Rough figures, taken from calculations and perturbed at random

baddeleyite (ZrO2), substitutional Ti impurity at the Zr site next to a substitutional C impurity at the O site; approximate HSE06 hybrid DFT; charge-state transition level (+2/−2) referenced to the VBM 3.4 eV
Si, Fe in an interstitial position next to Au at a substitutional site; approximate HSE06 hybrid DFT; charge-state transition level (+1/0) referenced to the VBM 0.62 eV
C-type Y2O3, substitutional Zr impurity at the Y site next to a substitutional Ge impurity at the Y site; approximate HSE06 hybrid DFT; charge-state transition level (0/−1) under the CBM 1.42 eV
β-Si3N4 in P63/m, vacancy of Si next to interstitial O; approximate HSE06 hybrid DFT (remark: v_Si–O_i(+2) can rearrange into a lower defect; v_Si–O_i can rearrange into a lower defect; v_Si can rearrange into a lower defect); binding energy E_b for (v_Si-O_i)•• from v_Si× + O_i• + h⁺ (isolated defects minus complex) 3.8 eV